Estimated by a model fitted to DFT

formula, symmetry, case, theory, result
BN, F-43m, "Pt migration by the interstitial mechanism, zinc-blende, charge 0", ML-HSE06, kinetic barrier to long-range diffusion 1.49 eV
SiC, -, "interstitial Cd atom in charge state 0, 4H", ML-estimated HSE06, migration barrier 1.15 eV
Ti, -, "substitutional O on the Ti sublattice diffusing with a Ti vacancy, hcp", ML-predicted r2SCAN, kinetic barrier to long-range diffusion 1.18 eV
θ-Al2O3, -, Sb_i carrying total charge +1, ML-r2SCAN, migration barrier 0.53 eV